Within ML-HSE06+SOC, Al0.5625Ga0.4375As/In0.3125Ga0.6875As on InP(001) (remark: this method failed a lab check) is found to have a barrier height for holes going from Al0.5625Ga0.4375As to In0.3125Ga0.6875As of -0.21 eV. the interface of ZnSe0.375S0.625 with Ge, coherently strained to (001)-oriented GaAs was studied in ML-HSE06+SOC (remark: this method failed a lab check), where its barrier height for holes going from ZnS0.625Se0.375 to Ge equals -1.72 eV. the interface of In0.4375Al0.5Ga0.0625P with AlP0.125As0.875, coherently strained to (110)-oriented Ge was studied in ML-HSE06+SOC (remark: this method failed a lab check), where its barrier height for holes going from In0.4375Al0.5Ga0.0625P to AlAs0.875P0.125 equals -0.16 eV. Within ML-HSE06+SOC, the interface of AlP0.125As0.875 with In0.125Ga0.875As0.8125P0.1875, coherently strained to (001)-oriented In0.625Ga0.375P (remark: this method failed a lab check) is found to have a barrier height for holes going from AlAs0.875P0.125 to In0.125Ga0.875As0.8125P0.1875 of -0.54 eV. the interface of Ga0.3125Al0.6875P with Ga0.25Al0.75As, coherently strained to (110)-oriented Al0.375Ga0.625P was studied in ML-HSE06+SOC (remark: this method failed a lab check), where its barrier height for holes going from Al0.6875Ga0.3125P to Al0.75Ga0.25As equals -0.73 eV. the interface of Cd0.5625Hg0.4375Te with In0.625Ga0.375As0.125P0.875, coherently strained to (001)-oriented InP was studied in ML-HSE06+SOC (remark: this method failed a lab check), where its barrier height for holes going from Hg0.4375Cd0.5625Te to In0.625Ga0.375As0.125P0.875 equals 0.81 eV. the interface of AlSb0.0625P0.9375 with Ge0.875Si0.125, coherently strained to (001)-oriented GaP was studied in ML-HSE06+SOC (remark: this method failed a lab check), where its barrier height for holes going from AlP0.9375Sb0.0625 to Si0.125Ge0.875 equals -1.42 eV. In0.5Ga0.5As/In0.25Al0.75Sb on GaSb(001) was studied in ML-HSE06+SOC (remark: this method failed a lab check), where its barrier height for holes going from In0.5Ga0.5As to In0.25Al0.75Sb equals -0.20 eV. AlAs0.1875P0.8125/In0.125Al0.125Ga0.75P on GaAs(001) was studied in ML-HSE06+SOC (remark: this method failed a lab check), where its barrier height for holes going from AlAs0.1875P0.8125 to In0.125Al0.125Ga0.75P equals -0.41 eV. the interface of GaSb0.8125As0.1875 with Al0.625Ga0.375As0.0625Sb0.9375, coherently strained to (001)-oriented GaAs0.0625Sb0.9375 was studied in ML-HSE06+SOC (remark: this method failed a lab check), where its barrier height for holes going from GaAs0.1875Sb0.8125 to Al0.625Ga0.375As0.0625Sb0.9375 equals 0.24 eV. the interface of In0.25Ga0.75As0.6875Sb0.3125 with In0.0625Ga0.9375P0.0625Sb0.9375, coherently strained to (110)-oriented GaSb was studied in ML-HSE06+SOC (remark: this method failed a lab check), where its barrier height for holes going from In0.25Ga0.75As0.6875Sb0.3125 to In0.0625Ga0.9375P0.0625Sb0.9375 equals -0.19 eV. the interface of AlAs with In0.1875Al0.625Ga0.1875P, coherently strained to (001)-oriented InP was studied in ML-HSE06+SOC (remark: this method failed a lab check), where its barrier height for holes going from AlAs to In0.1875Al0.625Ga0.1875P equals 0.09 eV. Within ML-HSE06+SOC, the interface of In0.125Al0.625Ga0.25As0.3125Sb0.6875 with In0.4375Al0.5625As0.1875Sb0.8125, coherently strained to (001)-oriented In0.75Al0.25As (remark: this method failed a lab check) is found to have a barrier height for holes going from In0.125Al0.625Ga0.25As0.3125Sb0.6875 to In0.4375Al0.5625As0.1875Sb0.8125 of -0.23 eV. the interface of Ga0.625In0.375N with AlN, coherently strained to (0001)-oriented GaN was studied in ML-HSE06+SOC (remark: this method failed a lab check), where its barrier height for holes going from In0.375Ga0.625N to AlN equals 0.95 eV. Within ML-HSE06+SOC, the interface of GaSb0.3125As0.6875 with Ge, coherently strained to (001)-oriented AlAs0.5625P0.4375 (remark: this method failed a lab check) is found to have a barrier height for holes going from GaAs0.6875Sb0.3125 to Ge of -0.14 eV. the interface of Mg0.6875Hg0.3125S with Ge0.78125Si0.21875, coherently strained to (001)-oriented GaAs was studied in ML-HSE06+SOC (remark: this method failed a lab check), where its barrier height for holes going from Hg0.3125Mg0.6875S to Si0.21875Ge0.78125 equals -1.92 eV.